Machine-learning estimates, not calculations

When PrOI(001) [P4/nmm]/AlGaN2(100) [Pmc21] [wurtzite (11-20)] is calculated with ML-estimated r²SCAN+rVV10, the work of separation per unit area is 0.27 J m⁻².